ML estimates for real and hypothetical materials (not calculations)

Compound & Symmetry & System & Theory & Occupied surface-state level above the bulk VBM [eV] \\
\hline
W$_4$PoO$_{15}$ (1 1 0) surface & P$\bar{1}$ & - & ML-r2SCAN & 0.222 \\
Ca$_2$YSbO$_6$ (0 1 0) surface & P2$_1$/c & - & ML-r2SCAN & 0.66 \\
CaK$_2$(CO$_3$)$_2$ (11$\bar{2}$0) surface & R$\bar{3}$ & - & ML-r2SCAN & 0.329 \\
RaLa$_2$PdO$_5$ (2 1 0) surface & P4/mbm & - & ML-r2SCAN & 0.275 \\
SrLaCuS$_3$ (0 0 1) surface & Pnma & - & ML-r2SCAN & 0.188 \\
C$_5$H$_6$OS (1 0 2) surface & P2$_1$/c & - & ML-r2SCAN & 0.243 \\
BaRaCo$_4$O$_6$ (1 $\bar{1}$ 0) surface & P$\bar{1}$ & - & ML-r2SCAN & 0.186 \\
MgMnBiF (1 0 0) surface & P4/nmm & - & ML-r2SCAN+rVV10 & 0.290 \\
AgBa$_4$Ta$_3$O$_{12}$ (1 1 1) surface & Im$\bar{3}$m & - & ML-r2SCAN & 0.149 \\
FeAgW2O8 & C2/m & (001) surface & ML-r2SCAN & 0.172 \\
Re$_2$Se$_3$Cl$_6$O (1 0 0) surface & Pnnm & - & ML-r2SCAN & 0.167 \\
Y$_3$CuO$_6$ (1 $\bar{1}$ 0) surface & P$\bar{1}$ & - & ML-r2SCAN & 0.203 \\